Estimated by a model fitted to DFT

- Cu(100) covered by TmTl(111): surrogate r2SCAN+rVV10 work of separation 2.41 J/m²
- Al(001) on top of tugarinovite-structured MoO₂(010): surrogate r2SCAN+rVV10 (remark: this method has passed no lab check, and failed one on pairs that react) work of separation 2.64 J/m²
- Mo₃Si(111) covered by Th(100): surrogate r2SCAN+rVV10 work of separation 3.63 J/m²
- HfGe₂(010) covered by BaNbO₃(100): surrogate r2SCAN+rVV10 work of separation 2.11 J/m²
- Pm-3m PrHg(111) on Fd-3m YIr2(111): surrogate r2SCAN+rVV10 work of separation 3.93 J/m²
- MnPt(101) covered by Hf₃Si₂(110): surrogate r2SCAN+rVV10 work of separation 3.78 J/m²
- AgLaOS(102) covered by CaMg₂Sb₂(0001): surrogate r2SCAN+rVV10 work of separation 0.95 J/m²
- P42/n Zr3Si(100) on P63mc GaN(11-20): surrogate r2SCAN+rVV10 (remark: this method failed a lab check: work of separation) work of separation 3.27 J/m²
- SrAs(101̄0) covered by CaSe(100): surrogate r2SCAN+rVV10 work of separation 0.73 J/m²
- Mg₂GeO₄(110) covered by CoAl(110): surrogate r2SCAN+rVV10 (remark: this method failed a lab check: work of separation) work of separation 2.04 J/m²
- LaMg₃(100) covered by Cu₂GeTe₃(101): surrogate r2SCAN+rVV10 work of separation 2.08 J/m²
- CuPd(110) on top of Fe2P-structured Pd₂Si(0001): surrogate r2SCAN+rVV10 (remark: this method has passed no lab check, and failed one on pairs that react) work of separation 3.08 J/m²
- RbBr(110) covered by MnPd(101): surrogate r2SCAN+rVV10 (remark: this method failed a lab check: work of separation) work of separation 0.66 J/m²
- MgB₇(001) covered by Pt₂Ge₃(100): surrogate r2SCAN+rVV10 (remark: this method failed a lab check: work of separation) work of separation 3.24 J/m²
- TaSi₂(101̄0) covered by hexagonal La(0001): surrogate r2SCAN+rVV10 work of separation 3 J/m²
- YGe(111) covered by BaMoO₃(100): surrogate r2SCAN+rVV10 work of separation 1.99 J/m²
- HoAs(100) covered by CuAu(110): surrogate r2SCAN+rVV10 work of separation 1.73 J/m²
- ScSe(100) covered by hexagonal C(0001): surrogate r2SCAN+rVV10 work of separation 0.31 J/m²
- LaZn(100) covered by Ti₂InN(0001): surrogate r2SCAN+rVV10 work of separation 3.35 J/m²
- FeRh(110) covered by Cu₃Al(021): surrogate r2SCAN+rVV10 work of separation 3.44 J/m²
- Ti(0001) on top of CuAl2-structured Ta₂B(101): surrogate r2SCAN+rVV10 (remark: this method has passed no lab check, and failed one on pairs that react) work of separation 4.78 J/m²
- MgI₂(011̄1) covered by Sn(100): surrogate r2SCAN+rVV10 (remark: this method failed a lab check: work of separation) work of separation 0.26 J/m²
- KPrTe₂(101̄4) covered by InI(111): surrogate r2SCAN+rVV10 work of separation 0.36 J/m²
- CaGeN₂(100) covered by tetragonal MoO₂(101): surrogate r2SCAN+rVV10 (remark: this method failed a lab check: work of separation) work of separation 2.48 J/m²
- Fd-3m Bi2Ru2O7(100) on Pnma Sr2Sn(100): surrogate r2SCAN+rVV10 (remark: this method failed a lab check: work of separation) work of separation 2.78 J/m²
- Fm-3m Ir(111) on Cmcm BaPdS2(110): surrogate r2SCAN+rVV10 (remark: this method failed a lab check: work of separation) work of separation 1.72 J/m²
- KPrO₂(101̄4) covered by NbGa₃(101): surrogate r2SCAN+rVV10 (remark: this method failed a lab check: work of separation) work of separation 0.88 J/m²
- Fd-3m Y2Ti2O7(100) on Pnnm FeSe2(010): surrogate r2SCAN+rVV10 work of separation 0.8 J/m²
- InSb(111)A covered by HfIr₃(111): surrogate r2SCAN+rVV10 (remark: this method failed a lab check: work of separation) work of separation 2.52 J/m²
- Ru(0001) on top of rock salt-structured NaF(110): surrogate r2SCAN+rVV10 (remark: this method failed a lab check: a work of adhesion's change between two substrates) work of separation 0.64 J/m²
- Tm₂O₂S(0001) covered by TaGe₂(0001): surrogate r2SCAN+rVV10 (remark: this method failed a lab check: work of separation) work of separation 1.61 J/m²
- P-62m TaN(10-11) on Pnma Ru2Si(001): surrogate r2SCAN+rVV10 work of separation 3.34 J/m²